These notes report only estimates from a machine-learned model of what the named methods would give, not calculations or measurements. Some random noise has been added.

The neutral-pair binding energy (positive when the pair is more stable than its separate neutral parts) that ML-HSE06 assigns to polar orthorhombic HfO2 containing H at a site normally held by O and a single Cd atom replacing Hf as nearest neighbours is about 1.81 eV.
At the ML-r2SCAN level, the interfacial work of separation (both surfaces relaxed, impurity retained by the one that binds it more strongly) for Bi(0001) deposited over 1.2e15 atoms/cm² of H on CoSi2(110) (fluorite structure) (remark: not checked against measurements) is 0.22 J/m².
Question: For an extra Zn atom between lattice sites at the interface of ScPt3 on Si(111) (remark: an idealized interface), what is the segregation energy (negative when the best interface site is more stable than a site inside the semiconductor) in ML-r2SCAN? Answer: -2.63 eV.
ML-HSE06 predicts the binding energy (separated minus paired, all defects neutral) for the nearest-neighbour pair of a single Ga atom replacing La and the La monovacancy in hexagonal La2O3 to be about 0.13 eV.
ML-HSE06 | germanium with Zn substituting for Ge sitting right next to a single Pd interstitial | binding energy (energy released when two neutral defects form a neutral pair) | about 1.2 eV
Density functional theory with ML-r2SCAN+rVV10 puts the work of separation (relaxed separated slabs minus the joined interface, per unit area, with the impurity on its preferred side) for orthorhombic perovskite-type LaScO3(001) coated with Rh(111), with an amount of H equivalent to 0.60 ML at the boundary (remark: this method failed a lab check: a work of adhesion's change between two substrates) at 1.1 J/m2.
System: an extra Hf atom between lattice sites at the interface of Si(001) with an overlayer of Ti5Sn3 (remark: an idealized interface); functional: ML-r2SCAN; segregation energy (dopant energy at the best interface site minus that inside the semiconductor): -3.29 eV.
Evaluating the interfacial work of separation for W(110)/B-ended ScB2(11-21) (aluminium diboride structure) with N at an areal density of 2.4 nm^-2 between film and substrate (remark: this method has passed no lab check, and failed one on pairs that react) with ML-r2SCAN+rVV10 gives 4.48 J/m².
ML-HSE06 predicts the defect-pair binding energy for a pair of adjacent defects in Si comprising the W_i defect and substitutional Y on the Si site (remark: all defects neutral) to be 2.0 eV.
We consider the nearest-neighbour configuration of Cd occupying one Ge site and a single Nb atom replacing Si in SiGe (F-43m), for which the ML-HSE06 pair binding strength (energy by which the neutral pair lies below its separate neutral constituents) is 1.6 eV.
As for a single P atom replacing Si at an interface site in the YSe/Si(001) stack (remark: an idealized interface), the energy of segregation (dopant at the optimal interface site minus dopant in the semiconductor) with ML-r2SCAN comes out at -1.4 eV.
Note that the ML-r2SCAN segregation energy per atom (most stable interface position minus a position inside the semiconductor) for a single Pd interstitial placed at the TiSi-on-Ge(111) interface (remark: an idealized interface) is -2.2 eV.
Next is the nearest-neighbour pair of a single Zr atom replacing Ge and O at an interstitial site in germanium, where ML-HSE06 puts the neutral binding energy (referenced to the two isolated neutral defects, positive if pairing is favoured) at about 2.09 eV.
ML-r2SCAN | the Cu(111)/Sc-ended ScB2(0001) (aluminium diboride structure) interface after the addition of 0.43 ML of H (remark: not checked against measurements) | impurity-modified work of separation | 2.0 J/m2
Turning to an extra H atom between lattice sites attached to a dopant-vacancy complex of composition TeV in germanium, the ML-HSE06 interstitial detachment energy (cost of moving the added interstitial far from the cluster, all species neutral) amounts to 1.85 eV.
Within ML-HSE06, the defect binding energy (pair and separate parts all uncharged, positive means bound) for the first-neighbour pair formed by an extra Hf atom between lattice sites and one Mo atom in an interstitial position in zinc-blende CdTe comes to 2.2 eV.
